Surrogate-model predictions

Calculations on Im-3m Fe(110) on R-3m KDyS2(10-14) with ML-predicted r²SCAN+rVV10 (remark: this method failed a lab check: work of separation) yield a work of separation per unit area of 1.6 J/m2.
With ML-predicted r²SCAN+rVV10, we obtain for orthorhombic Rh2O3(010) grown on rhombohedral LaAlO3(11-20) a work of separation per unit area of 3.29 J/m2.
Calculations on cubic SiC2N4(100) grown on cubic RuGe(100) with ML-predicted r²SCAN+rVV10 yield a work of separation per unit area of 1.61 J/m2.
With ML-predicted r²SCAN+rVV10, we obtain for Sr(111) on top of SrSnO3(001) (orthorhombic perovskite structure) (remark: this method failed a lab check: a work of adhesion's change between two substrates) an interface separation energy of 2.36 J/m2.